These calculated values have been blurred a little, so none is exact

| formula | system | method | remark | result |
|---|---|---|---|---|
| zinc-blende GaAs | mobile interstitial Mo in the 0 charge state | approximate r2SCAN | If the spin changes on the way, to 4 unpaired electrons, the barrier in r2SCAN could be as low as 1.26 eV; If the spin changes on the way, to 4 unpaired electrons, the barrier in HSE06 could be as low as 1.27 eV; If the spin changes on the way, to 2 unpaired electrons, the barrier in r2SCAN in the smaller cell could be as low as 1.69 eV | migration enthalpy (in all three dimensions) 1.87 eV |
| Si-I | As on Si's site next to Ge on Si's site | approximate HSE06 | - | defect-pair binding energy for As_Si(+1) + Ge_Si(0) → As_Si–Ge_Si(+1) 0.14 eV |